Machine-learning estimates, not calculations

Formula  Functional  Remark  Result
CsCl-type PrHg(100)/tetragonal Nb3Si2(100) stack  ML-estimated r2SCAN+rVV10  -  separation work 3 J/m2
trirutile MgTa2O6(100)/orthorhombic Ca2Ge(100) stack  ML-estimated r2SCAN+rVV10  -  separation work 1.1 J/m2
Fm-3m Th(100) on Pm-3m VIr3(100)  ML-estimated r2SCAN+rVV10  -  separation work 4.5 J/m2
Mg(0001) on top of fluorite-type SrF2(111)  ML-estimated r2SCAN+rVV10  this method failed a lab check: a work of adhesion's change between two substrates  ideal work of separation (W_sep) 0.3 J/m2
β′-NbRu(110)/SiO2(101) [P4_12_12] stack  ML-estimated r2SCAN+rVV10  this method failed a lab check: work of separation  separation work 2.9 J/m2
orthorhombic RuB2(001)/tetragonal TaAs(001) stack  ML-estimated r2SCAN+rVV10  -  separation work 4.6 J/m2
rhombohedral Ni3Se2(10-11)/orthorhombic Nb2C(100) stack  ML-estimated r2SCAN+rVV10  -  separation work 2.7 J/m2
trigonal Sc2C(0001)/orthorhombic YSi(010) stack  ML-estimated r2SCAN+rVV10  -  separation work 1.6 J/m2
hexagonal NbSi2(10-10)/trigonal Ta2C(0001) stack  ML-estimated r2SCAN+rVV10  -  separation work 4.4 J/m2
bcc Nb(110)/tetragonal NbAs(101) stack  ML-estimated r2SCAN+rVV10  -  separation work 3.8 J/m2
tetragonal K2PdCl4(201)/monoclinic Ca3V2O8(100) stack  ML-estimated r2SCAN+rVV10  -  separation work 0.5 J/m2
Cmcm NiB(110) on Pm-3n Cr3Si(100)  ML-estimated r2SCAN+rVV10  -  separation work 4.4 J/m2
Pnma ZrGe(010) on Fm-3m Li2S(111)  ML-estimated r2SCAN+rVV10  this method failed a lab check: work of separation  separation work 0.9 J/m2
rhombohedral Y2C(0001)/cubic ZrIr3(111) stack  ML-estimated r2SCAN+rVV10  -  separation work 3.6 J/m2
Pca21 ZrO2(100) on I23 Bi12GeO20(100)  ML-estimated r2SCAN+rVV10  -  separation work 1.6 J/m2
Ti(0001) on top of B-terminated aluminium diboride-type VB2(0001)  ML-estimated r2SCAN+rVV10  this method has passed no lab check, and failed one on pairs that react  ideal work of separation (W_sep) 8.1 J/m2
cubic HfRu(110)/tetragonal Si3Ge(112) [diamond structure (110)] stack  ML-estimated r2SCAN+rVV10  this method failed a lab check: work of separation  separation work 3.7 J/m2
Ni(001) on InTaO4(010) (wolframite structure)  ML-estimated r2SCAN+rVV10  this method failed a lab check: a work of adhesion's change between two substrates  ideal work of separation (W_sep) 1.9 J/m2
tetragonal Cu2ZnGeS4(001)/orthorhombic CaTiO3(010) stack  ML-estimated r2SCAN+rVV10  -  separation work 1 J/m2
P4/mmm PdHg(101) on Pmc21 AlGaN2(010) [wurtzite (10-10)]  ML-estimated r2SCAN+rVV10  this method failed a lab check: work of separation  separation work 1.8 J/m2
I4/mmm In(110) on I-42d AgAlTe2(101)  ML-estimated r2SCAN+rVV10  this method failed a lab check: work of separation  separation work 0.6 J/m2
tetragonal ThOSe(001)/monoclinic Bi2In4S9(100) stack  ML-estimated r2SCAN+rVV10  -  separation work 0.4 J/m2
rhombohedral LiPb(10-11)/orthorhombic Y4C5(110) stack  ML-estimated r2SCAN+rVV10  -  separation work 1.3 J/m2
cubic NdB6(111)/trigonal TiTe2(0001) stack  ML-estimated r2SCAN+rVV10  -  separation work 0.5 J/m2
L10 NbIr(100)/cubic ErSb(100) stack  ML-estimated r2SCAN+rVV10  -  separation work 2.8 J/m2
trigonal CaSb2O6(11-20)/rhombohedral Fe2O3(0001) stack  ML-estimated r2SCAN+rVV10  -  separation work 1.3 J/m2
tetragonal CuAu(001)/orthorhombic AlTaO4(010) stack  ML-estimated r2SCAN+rVV10  this method failed a lab check: work of separation  separation work 1.4 J/m2
P4/mmm CoPt(001) on P-6m2 GaSe(0001)  ML-estimated r2SCAN+rVV10  this method failed a lab check: work of separation  separation work 0.9 J/m2
tetragonal AgInSe2(110)/cubic BaS(100) stack  ML-estimated r2SCAN+rVV10  -  separation work 0.6 J/m2
rhombohedral Sb(0001)/tetragonal Sr2TiO4(001) stack  ML-estimated r2SCAN+rVV10  this method failed a lab check: work of separation  separation work 0.4 J/m2
monoclinic CoGe(001)/cubic Cu3TaSe4(100) stack  ML-estimated r2SCAN+rVV10  this method failed a lab check: work of separation  separation work 1.6 J/m2
bcc W(111)/rhombohedral Sb2Te3(0001) stack  ML-estimated r2SCAN+rVV10  this method failed a lab check: work of separation  separation work 2.4 J/m2